Estimated by a model fitted to DFT

surrogate HSE06 run on monoclinic Ga2O3, Zn at a site normally held by Ga in the first coordination shell of substitutional Y on the Ga site finished: binding energy of the complex formed via Y_Ga(0) + Zn_Ga(0) → Y_Ga–Zn_Ga(0) = 0.09 eV
ML-estimated HSE06 run on HfZrO4 [Pc], K on Hf's site next to N on O's site, an ordered alloy finished: binding energy (positive if they attract) (K_Hf(-3) + N_O(+1) → K_Hf–N_O(-2)) = 1.37 eV
ML-HSE06 run on cubic BAs [F-43m], complex of a single K interstitial and a single O atom replacing As at nearest-neighbour separation finished: binding energy (attraction positive) for O_As(0) + K_i(+1) → O_As–K_i(+1) = 0.65 eV
ML-predicted HSE06 run on diamond cubic Si [Fd-3m], extra Cl atom between lattice sites in the first coordination shell of Ni at an interstitial site finished: binding energy, neutral complex from neutral partners = 0.32 eV